Estimates, from a fitted model

Columns: ML-estimated average volume per atom [Å^3]; ML-estimated shear modulus [GPa]; ML-estimated bulk modulus [gigapascals]
Sn4Bi8Ba5O21 | 16.76 43 83
KHo(CS3)2 | 22.4 11 22.8
Rb3GeAsSe7 | 31.3 9 16.3
Zn3Ba4F14 | 14.91 29 58
CaCuGe0.5Sn1.5O6 | 11.94 61 133
HfSrAs | 25.6 39 64
Au6Cu4S5 | 18.98 11 65
Si13H6F3Br2N | 18.22 12 20.5
La2RuIr0.8Cr0.2O6 | 12.51 53 168
Ru2Pb2KO6Br | 17.41 22 44.7
Ni3Er5Ge4O3 | 16.09 57 119
Sn5Mg14O24 | 10.66 90 149
Pd5Si (C2/m) | 14.38 55 181
Ni3P4H48N2S30 | 13.66 7.7 15.6
OsMg6Te2 | 22.5 27 55
Si0.12La2.88CoGaS7 | 22.2 28 62
PtGa3Nd | 18.95 42 103
H10SnC6I4O2 | 16.64 4.8 9.4
Ni4Er3Ge4 | 16.45 59 125
NiZnLa2Te6 | 28.2 23 56
Bi4Ga2Al2SrP3 | 26.1 23 49.2
Al21LiH18 | 12.55 29 41.4
ZnSiBN3 | 9.38 130 219
SrNaPO4 | 12.79 39 72